Surrogate-model predictions

{"formula": "HfS₃ (001) (P2₁/m)/KSmS₂ (101̄4) (R3̄m)", "xc": "surrogate r2SCAN+rVV10", "work of separation [J/m²]": 0.31}
{"formula": "Dy (101̄1) (P6₃/mmc)/Nb₂Se (001) (C2/m)", "xc": "surrogate r2SCAN+rVV10", "work of separation [J/m²]": 2.21}
{"formula": "SrSe (100) (Fm3̄m)/SiO₂ (001) (P4₁2₁2)", "xc": "surrogate r2SCAN+rVV10", "work of separation [J/m²]": 1.16}
{"formula": "PtCoO₂ (0001) (R3̄m)/CoSi₂ (111) (Fm3̄m)", "xc": "surrogate r2SCAN+rVV10", "work of separation [J/m²]": 5.56}
{"formula": "Li (110)/tugarinovite-type MoO₂ (100) interface", "xc": "surrogate r2SCAN+rVV10", "remark": "this method has passed no lab check, and failed one on pairs that react", "work of separation [J/m²]": 2.39}
{"formula": "Co (100) (Fm3̄m)/Rb₂CaH₄ (001) (I4/mmm)", "xc": "surrogate r2SCAN+rVV10", "remark": "this method failed a lab check: work of separation", "work of separation [J/m²]": 0.66}
{"formula": "Fm-3m PbSe(111) on R-3 ZnTiO3(0001)", "xc": "surrogate r2SCAN+rVV10", "work of separation [J/m²]": 0.61}
{"formula": "LaPt₂ (110) (Fd3̄m)/La₂Hf₂O₇ (110) (Fd3̄m)", "xc": "surrogate r2SCAN+rVV10", "remark": "this method failed a lab check: work of separation", "work of separation [J/m²]": 1.22}